AgBi2InS5 [Cmc21], samarium substituting for silver, under the most favorable growth conditions for the defect | ML-r²SCAN with HSE06 band edges (remark: further charges may be stable) | formation energy for E_F in the middle of the band gap 1.19 eV
MoO6Sr2Y [#15] | ML-r²SCAN+U and HSE06 | static k value 30.1